LaPd5 on AlAs(001) by ML-r²SCAN -> interface energy -0.10 J/m²